Neural-network predictions for materials that may not exist (not simulated directly):

ML-r2SCAN run on ScRhSi2 (Pnma), neutral Sc vacancy, Sc-rich finished: E_form = 3.75 eV
ML-r2SCAN+U run on Mo1 O44 Te7 V1 Y7 Yb7 (P1̄, triclinic), neutral Y vacancy defect, Y-rich conditions finished: E_form = 9.46 eV
ML-r2SCAN run on Ag3 C2 Ge6 Mg3 Sr3 Y6 (Cm, monoclinic), neutral Mg vacancy defect, Mg-rich conditions finished: E_form = 1.72 eV
ML-HSE06 run on Ba1 O6 Sr1 W1 Zn1 (I4̄, tetragonal), neutral O vacancy defect, O-rich conditions finished: E_form = 5.31 eV
ML-r2SCAN run on La6 O12 W1 (R3̄, rhombohedral), neutral O vacancy defect, O-rich conditions finished: E_form = 6.01 eV
ML-r2SCAN run on In7 Se14 V4 (P3, trigonal), neutral Se vacancy defect, Se-rich conditions finished: E_form = 1.97 eV
ML-r2SCAN run on C1 Ir6 Ti6 (Fd3̄m, cubic), neutral C vacancy defect, C-rich conditions finished: E_form = 1.01 eV
ML-r2SCAN run on MoGeAs (C2/m), neutral Ge vacancy, Ge-rich finished: E_form = 2.13 eV
ML-r2SCAN+rVV10 run on In31 S32 Te16 Zr1 (Cm, monoclinic), neutral In vacancy defect, In-rich conditions finished: E_form = 0.81 eV
ML-r2SCAN+U run on Cd1 H8 Na2 U1 (I4̄m2, tetragonal), neutral Na vacancy defect, Na-rich conditions finished: E_form = 2.08 eV
ML-r2SCAN run on Al1 O1 Sc2 Ti1 (P4/mmm, tetragonal), neutral O vacancy defect, O-rich conditions finished: E_form = 6.54 eV
ML-r2SCAN+U run on Ca2 Ga1 Mn1 O5 (Ima2, orthorhombic), neutral Ga vacancy defect, Ga-rich conditions finished: E_form = 5.23 eV
ML-r2SCAN run on In1 Ir2 Mn1 (P4/mmm, tetragonal), neutral Mn vacancy defect, Mn-rich conditions finished: E_form = 2.20 eV
ML-r2SCAN run on C3 Ta4 Te1 (Pm3̄m, cubic), neutral Te vacancy defect, Te-rich conditions finished: E_form = -0.04 eV
ML-r2SCAN+rVV10 run on Cd1 Mn3 S4 (P4̄3m, cubic), neutral Cd vacancy defect, Cd-rich conditions finished: E_form = 3.74 eV
ML-r2SCAN run on As3 Cd2 Ge2 P1 (C2, monoclinic), neutral Cd vacancy defect, Cd-rich conditions finished: E_form = 2.15 eV